Machine-learning estimates.

Sb6P18Te45S31 glass was studied in ML-r2SCAN with HSE06's shift (remark: a learned potential made the glass; this method failed a lab check), where its estimated Tauc gap equals 0.82 eV. Within ML-r2SCAN with HSE06's shift, Ge26Te20Se54 glass (remark: a learned potential made the glass; this method failed a lab check) is found to have an estimated Tauc gap of 1.28 eV. amorphous Si84La16 oxide was studied in ML-r2SCAN with HSE06's shift (remark: a learned potential made the glass; this method failed a lab check), where its estimated Tauc gap equals 6.60 eV. Within ML-r2SCAN with HSE06's shift, amorphous Te55Fe45 oxide (remark: a learned potential made the glass; this method failed a lab check) is found to have an estimated Tauc gap of 3.56 eV. Within ML-r2SCAN with HSE06's shift, (Al2O3)0.77(La2O3)0.23 glass (remark: a learned potential made the glass; this method failed a lab check) is found to have an estimated Tauc gap of 6.16 eV. Sn19Ge46Te35 glass was studied in ML-r2SCAN with HSE06's shift (remark: a learned potential made the glass; this method failed a lab check), where its estimated Tauc gap equals 0.29 eV. Si15Sb24Te54Se7 glass was studied in ML-r2SCAN with HSE06's shift (remark: a learned potential made the glass; this method failed a lab check), where its estimated Tauc gap equals 0.99 eV. Within ML-r2SCAN with HSE06's shift, 73.4BaO·26.6Ta2O5 glass (remark: a learned potential made the glass; this method failed a lab check) is found to have an estimated Tauc gap of 5.23 eV. Sn67B3S30 glass was studied in ML-r2SCAN with HSE06's shift (remark: a learned potential made the glass; this method failed a lab check), where its estimated Tauc gap equals 0.27 eV. amorphous Al48Zr36Hf16 oxide was studied in ML-r2SCAN with HSE06's shift (remark: a learned potential made the glass; this method failed a lab check), where its estimated Tauc gap equals 5.42 eV. (Al2O3)0.92(Ta2O5)0.08 glass was studied in ML-r2SCAN with HSE06's shift (remark: a learned potential made the glass; this method failed a lab check), where its estimated Tauc gap equals 5.38 eV. (Sc2O3)0.52(Al2O3)0.48 glass was studied in ML-r2SCAN with HSE06's shift (remark: a learned potential made the glass; this method failed a lab check), where its estimated Tauc gap equals 5.69 eV. Ge24S76 glass was studied in ML-r2SCAN with HSE06's shift (remark: a learned potential made the glass; this method failed a lab check), where its estimated Tauc gap equals 2.42 eV. Hf0.58Zr0.17Si0.14Y0.11O1.076N0.579 glass was studied in ML-r2SCAN with HSE06's shift (remark: a learned potential made the glass; this method failed a lab check), where its estimated Tauc gap equals 3.61 eV. amorphous Cu71Ti29 oxide was studied in ML-r2SCAN with HSE06's shift (remark: a learned potential made the glass; this method failed a lab check), where its estimated Tauc gap equals 3.57 eV. Within ML-r2SCAN with HSE06's shift, Zr19Te34Se47 glass (remark: a learned potential made the glass; this method failed a lab check) is found to have an estimated Tauc gap of 1.04 eV.